ML-HSE06 gives the (311) surface plane of tungsten molybdenum selenide WMoSe4 (Cmm2) (from the bulk band edges) a VBM depth below vacuum of 5.29 eV.
ML-r2SCAN+rVV10 predicts that monolayer MoS2 on Rh(110) has an energy per unit area to separate the interface into unrelaxed slabs of 1.90 J/m^2.